Estimates for ideal, clean interfaces

Q: What does estimated r2SCAN+rVV10 give for F-43m CuBr(110) on P4/nmm CaHI(001)?
A: The work of separation (WoS) is 0.18 J/m².

Task: estimate the estimated r2SCAN+rVV10 result for AgScSe2 (0001) on TeO2 (110).
Answer: work of separation (WoS) 0.62 J/m²

Task: estimate the estimated r2SCAN+rVV10 result for Mo3B2 (110) on CdZnTe2 (100) [zincblende (110)] (remark: this method failed a lab check: work of separation).
Answer: work of separation (WoS) 2.15 J/m²

Task: estimate the estimated r2SCAN+rVV10 result for NbRu (101) on BaBiO3 (111) (remark: this method failed a lab check: work of separation).
Answer: work of separation (WoS) 3.73 J/m²

Q: What does estimated r2SCAN+rVV10 give for GdTaO4 (001) on B6O (01-12)?
A: The work of separation (WoS) is 2.82 J/m².

Task: estimate the estimated r2SCAN+rVV10 result for HfIr3 (110) on Mo2N (001).
Answer: work of separation (WoS) 4.26 J/m²

Q: What does estimated r2SCAN+rVV10 give for TaNi2 (110) on Pt (110)?
A: The work of separation (WoS) is 5.3 J/m².

Task: estimate the estimated r2SCAN+rVV10 result for AuI (001) on MnPS3 (001).
Answer: work of separation (WoS) 0.21 J/m²

Task: estimate the estimated r2SCAN+rVV10 result for Ag (100) on Cu2GeTe3 (010).
Answer: work of separation (WoS) 0.98 J/m²

Task: estimate the estimated r2SCAN+rVV10 result for Zr (0001) in contact with X1 oxyorthosilicate-structured La2SiO5 (100) (remark: this method failed a lab check: a work of adhesion's change between two substrates).
Answer: interfacial cleavage energy 1.61 J/m²

Task: estimate the estimated r2SCAN+rVV10 result for TiAl3 (001) on Co2MnSn (100).
Answer: work of separation (WoS) 4.59 J/m²

Task: estimate the estimated r2SCAN+rVV10 result for ErMg (111) on rhombohedral InSe (0001) (remark: this method failed a lab check: work of separation).
Answer: work of separation (WoS) 2.43 J/m²

Task: estimate the estimated r2SCAN+rVV10 result for NaTlO2 (10-14) on Sr2ZnN2 (001).
Answer: work of separation (WoS) 0.88 J/m²

Task: estimate the estimated r2SCAN+rVV10 result for BP (110) on Y2SiO5 (20-1).
Answer: work of separation (WoS) 1.45 J/m²

Q: What does estimated r2SCAN+rVV10 give for Zr3GeO8 (001) on SrIn2P2 (0001)?
A: The work of separation (WoS) is 1.15 J/m².

Task: estimate the estimated r2SCAN+rVV10 result for Mo (110) in contact with rock salt-structured KCl (110) (remark: this method failed a lab check: a work of adhesion's change between two substrates).
Answer: interfacial cleavage energy 0.6 J/m²